Q: What does ML-r2SCAN+rVV10 with HSE06 band edges give for Cr(110) on GeO2(100) (rutile structure)?
A: The ΦBn is 0.18 eV.

Q: What does ML-r2SCAN meta-GGA give for a-Hf20.8Zr7.8Y5.2Si3.3O45.3N17.6 (remark: a learned potential made the glass)?
A: The εs is 21.6.

Q: What does ML-r2SCAN meta-GGA give for amorphous Ga75In9Si9Ti7 oxide (remark: a learned potential made the glass)?
A: The εs is 11.4.

Task: estimate the ML-HSE06 hybrid DFT result for a N dopant on a Se site in rubidium silver selenide (RbAgSe4) in P212121 (remark: further charges may be stable).
Answer: (0/−1) level relative to the valence band maximum 1.14 eV

Task: estimate the ML-r2SCAN with HSE06's shift result for a-Ta18.6Ba7.6Pb5.2Ge3.1O65.5 (remark: a learned potential made the glass; this method failed a lab check).
Answer: estimated Tauc gap energy ET 4.50 eV

Task: estimate the ML-HSE06+SOC result for an AlSb/In0.5625Al0.3125Ga0.125As0.8125Sb0.1875 heterostructure grown on InAs0.6875P0.3125(001) (remark: this method failed a lab check).
Answer: conduction band offset (second layer relative to the first layer) -0.82 eV

Q: What does ML-r2SCAN, quasi-harmonic to first order give for InF2 in Fm-3m?
A: The average linear CTE at 300 K (r2SCAN) is 23.7 ×10⁻⁶ K⁻¹.

Task: estimate the ML-r2SCAN meta-GGA result for Be5AlNi6Pd2W in P4/mmm.
Answer: ωp 4.55 eV

Task: estimate the ML-r2SCAN+U result for a single Fe ↔ Mg site swap in MgFe6Ni2As6O24 in Cmcm (charge: 0).
Answer: energy required to interchange two atoms on nearby lattice sites 0.06 eV

Q: What does ML-r2SCAN+rVV10 give for calcium hafnium selenide (Ca2HfSe4) in Pbam?
A: The modulus of rigidity is 29.4 GPa.

Q: What does ML-r2SCAN+U give for a single Ti ↔ Au site swap in gold zirconium titanium oxide (Au2ZrTiO5) in P-1 (charge: 0)?
A: The energy required to interchange two atoms on nearby lattice sites is 2.98 eV.

Q: What does ML-r2SCAN+rVV10 give for rhombohedral LiPb (01-12) covered by cubic CaF2 (110) (remark: this method failed a lab check)?
A: The work of separation is 0.68 J/m^2.

Q: What does ML-r2SCAN meta-GGA give for a-SiO2/(La,Ba)Ox/a-HfO2 (La:Ba = 75:25 in the interlayer) (remark: a learned potential made the glass; this method failed a lab check; the HfO2 is largely crystalline)?
A: The Vth shift is -0.889 V.

Task: estimate the ML-r2SCAN+rVV10 result for bilayer TiFeTe2 (remark: this method failed a lab check).
Answer: work of separation 0.351 J/m^2

Task: estimate the ML-r2SCAN and r2SCAN+rVV10 result for strontium potassium bismuth selenide (SrKBiSe3) in P21/m.
Answer: static εr 22.5

Q: What does ML-r2SCAN+rVV10 with HSE06 band edges give for the ZnGa2O4 (001)/Pd (111) interface?
A: The ΦBn is 1.69 eV.